{"formula": "Ca1 F6 Mg2", "sg": "P-31m", "case": "absolute temperature 300 K", "xc": "ML-r2SCAN+U", "κ_L (isotopically pure) [W/(m K)]": 8.5}
{"formula": "Ba2 Ir1 Ni1 O6", "sg": "Fm-3m", "case": "absolute temperature 300 K", "xc": "ML-r2SCAN", "κ_L (isotopically pure) [W/(m K)]": 6.8}
{"formula": "Al4 Ba1 Ca1 O8", "sg": "P-31m", "case": "temperature: 300", "xc": "ML-r2SCAN", "r2SCAN-BTE orientationally averaged lattice thermal conductivity at 300 K in the isotopically pure limit [W/(m K)]": 4.4}
{"formula": "Ge1 P8 Si3 Sn2", "sg": "I-42m", "case": "absolute temperature 300 K", "xc": "ML-r2SCAN", "κ_L (isotopically pure) [W/(m K)]": 16.1}
{"formula": "Ga2 O4 Ra1", "sg": "Cmc21", "case": "absolute temperature 300 K", "xc": "ML-r2SCAN", "κ_L (isotopically pure) [W/(m K)]": 2.27}
{"formula": "Li1 Na1 Sb2 Zn2", "sg": "P1", "xc": "ML-r2SCAN", "r2SCAN-BTE orientationally averaged lattice thermal conductivity at 300 K in the isotopically pure limit [W/(m K)]": 1.59}
{"formula": "Al2 Ba1 Ca3 P5", "sg": "C2", "xc": "ML-r2SCAN", "r2SCAN-BTE orientationally averaged lattice thermal conductivity at 300 K in the isotopically pure limit [W/(m K)]": 2.00}
{"formula": "Ca2 Na3 O6 Pa1", "sg": "Fdd2", "case": "absolute temperature 300 K", "xc": "ML-r2SCAN", "κ_L (isotopically pure) [W/(m K)]": 3.12}